formula & functional & free energy of solute segregation to grain boundaries [eV] \\
\hline
Sn in Au at 550 K & ML-r2SCAN meta-GGA & -0.3 \\